Estimated by a model fitted to DFT

ML-r2SCAN+rVV10 gives P63/mmc Ti2GaC(0001) on P63/mmc Ho(10-10) a work of interfacial separation of 3.11 J/m².